Output of a DFT surrogate for materials that may not exist (not calculations)

1. hexagonal Zr3Al3C5(0001)/trirutile MgTa2O6(101) contact, fit 2: ML-r²SCAN+rVV10 with HSE06 band edges (remark: this method failed a lab check) n-type Schottky barrier height 0.43 eV
2. PrRhS3 (space group Cmcm, no. 63), Va(S), optimal growth conditions for forming the defect: ML-r²SCAN with HSE06 band edges (remark: further charges may be stable) ΔH_f (E_F = E_VBM + E_g/2) 1.41 eV
3. NiSc4O7 (space group Cmcm, no. 63): ML-r²SCAN+U, with HSE06's ε∞ static dielectric constant ε_0 18.8
4. Ba0.5Sr0.5HfO3/Sr0.5Pb0.5SnO3 on BaZrO3(001): an ML model of a dielectric-dependent hybrid with spin–orbit coupling (remark: this method failed a lab check) CBO (second layer relative to the first layer) -2.28 eV
5. (001)-oriented Zr2VNi9 surface (space group P4/mmm, no. 123): ML-RPBE S adsorption energy (RPBE) -2.65 eV
6. TaC(100)/single-layer SnS2 junction: ML-r²SCAN+rVV10 with HSE06 band edges (remark: this method failed a lab check) n-type Schottky barrier height 0.14 eV
7. (001)-oriented SrBiO2F surface (space group P21/m, no. 11), from the bulk band edges: ML-r2SCAN valence band maximum below the vacuum level 4.97 eV
8. strontium monoselenide (space group Fm-3m, no. 225), N(Se): ML-HSE06 (remark: further charges may be stable) (+/0) donor level above the valence band 0.62 eV
9. β-Ga2O3(100) contacted by YIr: ML-r2SCAN energy per unit interface area -2.92 J/m2
10. SrPtAs2O5 (space group C2/c, no. 15): ML-r²SCAN+rVV10 effective mass of electrons 1.16 m_0
11. Td-MoTe2/single-layer MoSi2N4 junction: ML-r²SCAN+rVV10 with HSE06 band edges (remark: this method failed a lab check) n-type Schottky barrier height 1.03 eV
12. (10-12)-oriented NiCuAs2 surface (space group P-3m1, no. 164): ML-r2SCAN work function φ 4.86 eV
13. columbium, isolated Mo impurity: ML-r2SCAN solution energy referenced to the solute's elemental chemical potential -0.27 eV
14. Ga3Sn(BO3)4 (space group R32, no. 155): ML-r2SCAN estimated VBM–CBM gap 0.00 eV
15. MoCoIr2 (space group Cmcm, no. 63): ML-r2SCAN estimated VBM–CBM gap 0.00 eV
16. Rb4Li4Y7ScS16 (space group I-4, no. 82): ML-r²SCAN+rVV10, without spin-orbit coupling, over all directions effective mass of electrons 0.79 m_0
17. HfSn6Se10 (space group P1, no. 1): ML-HSE06 estimated VBM–CBM gap 0.50 eV
18. CuAg4S2 (space group R-3m, no. 166): ML-r2SCAN estimated VBM–CBM gap 0.00 eV
19. amorphous Si87Sr13 oxynitride with 38% N: ML-r2SCAN (remark: a learned potential made the glass) formation energy per atom (ΔE_f) -2.18 eV per atom
20. (110)-oriented Hf2GeN4 surface (space group Pbam, no. 55), from the bulk band edges: ML-r2SCAN valence band maximum below the vacuum level 4.43 eV
21. Si(001) contacted by TaCr2, with Cl segregation: ML-r²SCAN with HSE06 band edges (remark: this method failed a lab check) n-type Schottky barrier height 0.49 eV
22. rutile IrO2(110)/cubic La2O3(110) junction: ML-r²SCAN+rVV10 (remark: this method failed a lab check) work of separation per unit area 1.79 J/m2
23. Cs4NpO5 (space group I4, no. 79): ML-r²SCAN+U+rVV10 heat of formation -2.28 eV per atom
24. NiBrO4·H2O (space group C2/c), Cl on O's site: ML-HSE06 (remark: further charges may be stable) (0/-) acceptor level above the valence band 2.30 eV
25. orthorhombic CuTe(001)/fcc Ni(110) junction: ML-r²SCAN+rVV10 (remark: this method failed a lab check) work of separation per unit area 1.71 J/m2
26. TlSrSnTaO6 (space group F-43m, no. 216): ML-HSE06 estimated VBM–CBM gap 3.48 eV
27. β-Al0.5In0.5GaO3–β-Al1.5In0.25Ga0.25O3 heterointerface, strained to β-Ga2O3 (010): an ML model of a dielectric-dependent hybrid with spin–orbit coupling (remark: this method failed a lab check) VBO (first layer relative to the second layer) 0.40 eV
28. amorphous Dy0.8Hf0.2O1.6 in contact with 4H-SiC: ML-r²SCAN with hybrid band edges (remark: a learned potential made the glass; this method failed a lab check; 4f levels left out) CBO (insulator minus the semiconductor) 0.03 eV
29. Fe3RuAl4 (space group P4/mmm, no. 123): ML-r2SCAN bulk modulus 151 GPa
30. Th3BiTe2 (space group Fddd, no. 70): ML-r²SCAN+rVV10 bulk modulus 81 GPa
31. amorphous Al77Ta10Hf8Nb5 oxide: ML-r2SCAN (remark: a learned potential made the glass) zero-frequency dielectric constant 11.2
32. amorphous Ge28As16Si11Se45: an ML model of a learned potential dens. 4.21 g/cc